## CeCuAl3 [#107], aluminum vacancy (Vac(Al)) diffusion, path: the easiest
ML-r2SCAN on a learned potential's paths results
migration barrier: 0.54 eV